Sr₃In₂P₄ (space group C2/c)
functional: ML-r2SCAN+rVV10
elastic constant (C66): 29.2 GPa

HfZr₂Bi (space group I4̄)
functional: ML-r2SCAN+rVV10
elastic constant (C66): 51.3 GPa

Sc₄GaSi (space group C2/c)
functional: ML-r²SCAN
elastic constant (C66): 45.8 GPa

La₄Ag₃O₄Se₄ (space group I4̄2m)
functional: ML-r²SCAN
elastic constant (C66): 45.6 GPa

Na₃As₂PdCl₁₂F₃ (space group Immm)
functional: ML-r²SCAN
elastic constant (C66): 5.6 GPa

Ti₄Zn₂Ga₃Ni₉ (space group Pm)
functional: ML-r²SCAN
elastic constant (C66): 68.1 GPa

In₂NbPd₉ (space group P4/mmm)
functional: ML-r²SCAN
elastic constant (C66): 93.9 GPa

Ta3NbCo4Ni8 (space group Cm)
functional: ML-r²SCAN
elastic constant (C66): 117.3 GPa

HfMg₂ZnSb (space group P4/mmm)
functional: ML-r²SCAN
elastic constant (C66): 43.9 GPa

PbSe2 (space group Fdd2)
functional: ML-r2SCAN+rVV10 and r2SCAN
elastic constant (C66): 12.5 GPa

Ca₃Y₃In₂Ga₂₄ (space group Pm)
functional: ML-r²SCAN
elastic constant (C66): 32.2 GPa

Ti₄AgZn₅ (space group P4/mmm)
functional: ML-r²SCAN
elastic constant (C66): 52.8 GPa

ordered BeTe₀.₅Se₀.₅ (space group Pmn2₁)
functional: ML-r2SCAN+rVV10
elastic constant (C66): 42.7 GPa

SmThMn3Al2Ge2 (space group P4mm)
functional: ML-r²SCAN
elastic constant (C66): 70.1 GPa

Y₂Cu₃AgAl₄ (space group P4̄m2)
functional: ML-r²SCAN
elastic constant (C66): 45.3 GPa

Sr₃La (space group Pmmm)
functional: ML-r²SCAN
elastic constant (C66): 10.4 GPa